Source of all values: a machine-learned model estimating the named method's output, not calculations or measurements. Some random noise has been added.

ML-predicted HSE06 | InGaZnO4 (P2/m) with a single Zr interstitial sitting right next to a single Li interstitial | pair binding energy (neutral charge states, negative if unbound) | about 0.1 eV
For Au(111) in contact with Ta-ended Ta2N(0001) (ε-Fe2N structure) across an interface containing 13.5 Zr atoms per square nanometre (remark: this method has passed no lab check, and failed one on pairs that react), the ML-predicted r2SCAN+rVV10 work of separation after relaxation is about 3.6 J/m².
Density functional theory with ML-predicted HSE06 puts the neutral-state binding energy for one N atom in an interstitial position directly beside Ba at a site normally held by Si in SiGe at about 1.7 eV.
The ML-predicted HSE06 pair binding strength (energy by which the neutral pair lies below its separate neutral constituents) for one C atom in place of a host O atom and the P_Hf substitutional defect in adjacent positions in the polar orthorhombic HfO2 lattice is 5.0 eV.
ML-predicted HSE06 | the first-neighbour pair formed by N at an interstitial site and an interstitial O atom in SiGe, ordered as zinc blende (the real alloy is random) | defect-pair binding energy (all species neutral, positive for attraction) | 1.8 eV
For a system consisting of an extra Au atom between lattice sites at the interface of IrSi (MnP type) on Si(110) (remark: an idealized interface), the ML-predicted r2SCAN interfacial dopant segregation energy is -1.90 eV.
In ML-predicted r2SCAN, the dopant segregation energy (positive if the dopant prefers the semiconductor interior to every interface site) associated with In on the Si sublattice at the boundary between Si(110) and a film of NbB2 (remark: an idealized interface) is -1.8 eV.
The predicted relaxed film-substrate work of separation for Cu(111) deposited over 5.9 S atoms per square nanometre on anti-CdI2-type Ta2C(01-12) (remark: this method has passed no lab check, and failed one on pairs that react), using ML-predicted r2SCAN+rVV10, is about 1.40 J/m2.
Our ML-predicted HSE06 estimate of the neutral binding energy (referenced to the two isolated neutral defects, positive if pairing is favoured) for the C-on-O substitution as a nearest neighbour of the Mn_i defect in rock-salt MgO is 7.1 eV.
Property: neutral-pair binding energy; system: a pair of adjacent defects in cubic BN comprising a vacancy on the B sublattice and Ru occupying one B site; ML-predicted HSE06 value: 2.38 eV.
The ML-predicted HSE06 prediction for the total binding energy (energy released on assembling the neutral cluster from isolated neutral defects) of the Mg2AlV cluster in Si (Fd-3m) is 4.5 eV.
